Rough figures, taken from calculations and perturbed at random

Calculations on interstitial H and one Fe atom in place of a host Ga atom on neighbouring sites in wurtzite GaN with approximate HSE06 yield a +1/0 charge-state transition energy above the VBM of 1.43 eV.
With approximate HSE06, we obtain for the nearest-neighbour configuration of a single H interstitial and Be on the Ga sublattice in β-Ga2O3 a binding energy (positive if they attract) (between neutral defects) of 4.01 eV.